Formula & Symmetry & Case & Functional & Ionization energy [eV] \\
\hline
GaP2O7 & Fdd2 & (100) slab & ML-r²SCAN & 8.61 \\
CaSnC2O6 & P2_1/c & (101) slab & ML-r²SCAN+rVV10 & 6.07 \\
Mo2AgHfRbS10 & Cmcm & (010) slab & ML-r²SCAN & 3.93 \\
ZrHfLiI9 & P2 & (110) slab & ML-r²SCAN & 6.54 \\
CuP2O6 & Pbam & (010) surface & ML-r²SCAN & 8.28 \\
CuGe2O2N2 & P-1 & (001) slab & ML-r²SCAN+rVV10 & 6.74 \\
KBa2AlO4 & Pmn21 & (110) surface & ML-r²SCAN & 3.09 \\
Al2SiTe & P-4m2 & (210) slab & ML-r²SCAN+rVV10 & 5.00 \\